Learned estimates of DFT results for known or invented materials (not calculations).

According to ML-r2SCAN+rVV10, Sn$_{6}$As$_{2}$Te$_{3}$S in C2/m, No. 12 has an imaginary part of the interband dielectric function at 1 eV of 15.0.